ML-r2SCAN+rVV10 predicts that RuSb2(110) (Pnnm) covered by PbZrO3(001) (Pbam) (remark: this method failed a lab check) has a W_sep of 0.69 J/m².

ML-r2SCAN+U, with HSE06's ε∞ gives BiFe2SbO6 (R3) a static dielectric constant κ of 24.2.

ML-DFT-r2SCAN gives a barium orthostannate(001) slab (P4_122) (from the bulk band edges) an ionisation energy of 4.16 eV.

ML-r2SCAN with HSE06 band edges gives a vacancy on the Ti sublattice in thallium titanium oxide (Tl8TiO6) (R-3) (remark: further charges may be stable) a (−/0) acceptor level above the valence band of 0.44 eV.

ML-DFT-r2SCAN predicts that the (110) surface of Pt3Nb2B6 (Amm2) has a work function Φ of 4.84 eV.

ML-r2SCAN+rVV10 gives a barium hydride(102) slab (Pnma) an ionisation energy of 4.68 eV.

ML-r2SCAN+rVV10 predicts that Nb3Tl2Ga3Sb3O16 (C2/m) has a formation energy per atom of -2.06 eV atom⁻¹.

ML-DFT-r2SCAN predicts that the (100) facet of Ti-Mn-Ga-Al compound Ti4MnGaAl2 (P4/mmm) has a surface energy σ of 1.82 J/m².

ML-DFT-r2SCAN predicts that yttrium aluminum nitride (Y3Al7N10) (R3m) has a bulk elastic modulus of 177 GPa.

ML-DFT-r2SCAN predicts that amorphous La0.49Ba0.39P0.12OxNy (N/(N+O) = 0.21) (remark: a learned potential made the glass) has a static dielectric constant of 21.3.

ML-r2SCAN+rVV10 gives the (0001) facet of Cs-Pd-Ag compound Cs2PdAg2 (R-3m) a work function Φ of 1.95 eV.

ML-DFT-r2SCAN predicts that the (001) facet of barium tin sulfide (BaSn2S3) (C2/c) (from the bulk band edges) has an ionisation energy of 4.38 eV.

ML-r2SCAN+rVV10 with HSE06 band edges predicts that Ir(111) on Ta2O5(111) (B-type pentoxide structure) has an n-SBH of 1.57 eV.

ML-DFT-r2SCAN predicts that erbium zirconium nitride (Er2ZrN2) (C2/c) has a bulk elastic modulus of 138 GPa.

ML-DFT-HSE06 gives Mg on the Sc site in scandium oxychloride (Pmmn) (remark: further charges may be stable) a (−/0) acceptor level above the valence band of 0.66 eV.

ML-r2SCAN+rVV10 predicts that a neutral Te vacancy in La2SiTe (R-3m) (Te-rich) has a formation energy E_f of 4.15 eV.

ML-r2SCAN+rVV10 predicts that C10H19N2O5P (P-1) has a m_h* of 12.6 m_e.

ML-HSE06, on the structure from r2SCAN gives barium palladium oxide (BaPdO3) (P6_3cm) an electronic contribution to the relative permittivity at the HSE06 level of 4.91.

ML-r2SCAN+rVV10 predicts that Ti84Fe16 glass (ρ = 3.262 g/cm³) (remark: a learned potential made the glass) has a Young's modulus of 189 GPa.

ML-DFT-r2SCAN gives a neutral vacancy on the Si sublattice in lanthanum cobalt silicide (LaCo5Si3) (Cmcm) (Si-rich conditions) a formation energy E_f of 2.96 eV.

ML-HSE06 with spin-orbit coupling where it matters, over all directions gives barium calcium mercury oxide (BaCa5Hg2O8) (Cmmm) (carriers: electrons) an average electron effective mass of 0.51 m_e.

ML-DFT-r2SCAN gives Fe68Nb23B9 glass (remark: a learned potential made the glass) a mass density (ρ) of 7.87 g cm⁻³.

ML-r2SCAN+rVV10 gives I-42d SiO2(110) on Pnma Cd2GeAs4(100) (remark: this method failed a lab check) a W_sep of 1.15 J/m².

ML-HSE06 with spin–orbit coupling gives an AlxGa1−xAs (x = 0.25)/ZnSe heterostructure on GaAs(001) (remark: this method failed a lab check) a barrier height for holes going from the first layer to the second layer of 0.80 eV.